Machine-learning estimates for known or invented materials (not calculations):

With ML-DFT (r2SCAN), we obtain for ScRuN (space group P42/mmc) a room-temperature resistivity of 10.4 μΩ cm. Calculations on Al1 Ga3 (space group P4/mbm, no. 127) with ML-DFT (r2SCAN) yield a room-temperature resistivity of 8.8 μΩ cm. Calculations on Be1 Pd2 (space group I4/mmm, no. 139) with ML-DFT (PBEsol) yield a room-temperature resistivity of 3.10 μΩ cm. With ML-DFT (r2SCAN), we obtain for Nb1 Ni1 P2 (space group Pnma, no. 62) a room-temperature resistivity of 38.2 μΩ cm. With ML-DFT (r2SCAN), we obtain for TePd2Cu2 (space group I4/mmm) a room-temperature resistivity of 19.1 μΩ cm. With ML-DFT (r2SCAN), we obtain for Al5 Cu4 Fe1 (space group P4/mmm, no. 123) a room-temperature resistivity of 9.5 μΩ cm. With ML-DFT (r2SCAN), we obtain for Ba2 Ga1 Ir1 (space group R3m, no. 160) a room-temperature resistivity of 56 μΩ cm. With ML-PBEsol + SOC, we obtain for La6 Pb3 Rh1 Si1 (space group P-1, no. 2) a room-temperature resistivity of 252 μΩ cm. Calculations on Hf7 P4 (space group C2/m, no. 12) with ML-DFT (PBEsol) yield a room-temperature resistivity of 92 μΩ cm. Calculations on Au9 In1 Nb3 Pt4 (space group Cmmm, no. 65) with ML-DFT (r2SCAN) yield a room-temperature resistivity of 39.6 μΩ cm. With ML-DFT (r2SCAN), we obtain for Cu1 Te1 Tl1 (space group P4/nmm, no. 129) a room-temperature resistivity of 69 μΩ cm. With ML-DFT (r2SCAN), we obtain for Au4 Ca8 Pd1 (space group R-3m, no. 166) a room-temperature resistivity of 36.8 μΩ cm.